Machine-learning estimates, not calculations

Compound & Symmetry & Case & Method & Migration enthalpy [eV] \\
\hline
SiC & P63mc & Sn migration by the vacancy mechanism, 4H, on Si's site, paired with a vacancy of Si, charge -1 & ML-r2SCAN & 3.78 \\